Neural-network predictions for real and hypothetical materials:

crystal	space group	functional	result
VBe₃(PO₄)₄	Pm, #6	ML-r2SCAN+U shifted to the HSE06 gap	absorption coefficient at 589 nm from direct transitions 0.0 per μm
MgGa₆Rh	P4/mmm, #123	ML-DFT-r2SCAN	solar absorptance αs (opaque) 28.0 %
Zn₁₀CuAg	Pmmm, #47	ML-DFT-r2SCAN	rms Fermi velocity ⟨v_F²⟩^(1/2) 11.8 ×10⁵ m/s
Al₄V₄Si₃Pt₄C₂	R3̄, #148	ML-DFT-r2SCAN	elastic constant C44 92.7 GPa
Mn₃Ga₁₈Fe₁₈Ag₂Au₂	R3̄m, #166	ML-DFT-r2SCAN	density of states at the Fermi level 0.448 per eV per atom
Li₃FeF₈	Cc, #9	ML-r2SCAN+U shifted to the HSE06 gap	estimated offset of the absorption onset above the band gap 0.094 eV
Be₂ZrTiTe₂	Amm2, #38	ML-r2SCAN+rVV10	resistivity–mean free path product along the best axis 32.7 ×10⁻¹⁶ Ω m²
ZrPtIn₅	P4/mmm, #123	ML-DFT-r2SCAN	optical reflectivity R at 450 nm 55.9 %